Calculated results with some random noise added

{"formula": "diamond cubic silicon", "sg": "Fd-3m, no. 227", "case": "nickel–boron complex (Ni(i)–B(Si))", "xc": "approximate HSE06", "binding energy (positive if they attract) (B_Si(-1) + Ni_i(0) + h⁺ → B_Si–Ni_i(0)) [eV]": 0.13}